Approximate values from a learned model for materials that may not exist (not first-principles results)

N-ended tungsten carbide-structured TaN (10$\bar{1}$2)–Ba (110) interface | ML-r²SCAN+rVV10 (remark: this method failed a lab check) | W$_{sep}$ 2.00 J m⁻²